a-(SiO2)0.81(Ta2O5)0.149(Sc2O3)0.042 by ML-HSE06 (remark: a learned potential made the glass) => estimated energy gap including band tails 5.21 eV